{"compound": "Ag", "space_group": "P63/mmc", "system": "dilute Ba solute", "method": "ML-r2SCAN", "heat of solution from its element [eV]": 0.87}
{"compound": "Cr1 In1 La3 S7(1 -1 0) surface", "space_group": "No. 1", "method": "ML-r2SCAN", "ionization potential [eV]": 4.47}
{"compound": "Fe2 Si1 V5(1 1 1) surface", "space_group": "No. 224", "method": "ML-r2SCAN", "surface energy [J/m²]": 2.74}
{"compound": "Ga1 Ir1 Rh1 Ta1", "space_group": "No. 139", "method": "ML-r2SCAN+rVV10", "bulk modulus [GPa]": 266}
{"compound": "amorphous Si54Mg40Ca6 oxynitride with 53% N", "method": "ML-r2SCAN+rVV10", "remark": "a learned potential made the glass", "density [g/cm³]": 2.89}
{"compound": "AlRu on amorphous HfSiO4", "method": "ML-r2SCAN", "remark": "a learned potential made the glass; this method failed a lab check", "effective work function [eV]": 4.14}
{"compound": "Ge1 Na8 P4", "space_group": "No. 227", "system": "P interstitial (P_i)", "method": "ML-r2SCAN with HSE06 band edges", "remark": "further charges may be stable", "transition level above valence band (0/-1) [eV]": 1.02}
{"compound": "amorphous Sb55Ti37Sc8 oxide", "method": "ML-r2SCAN", "remark": "a learned potential made the glass", "formation energy [eV/atom]": -2.29}
{"compound": "TaMnTe3 bilayer", "method": "ML-r2SCAN+rVV10", "remark": "this method failed a lab check", "work of separation [J/m²]": 0.327}
{"compound": "cubic NbN(100)/monoclinic ZnSiO3(100) junction", "method": "ML-r2SCAN+rVV10", "remark": "this method failed a lab check", "work of separation [J/m²]": 1.55}
{"compound": "Ca1 Na2 S4 U1", "space_group": "No. 119", "method": "ML-r2SCAN", "hole mass [m_e]": 3.4}
{"compound": "Hf4 P2 Pt1 Ta1(1 0 0) surface", "space_group": "No. 124", "method": "ML-r2SCAN", "work function [eV]": 4.00}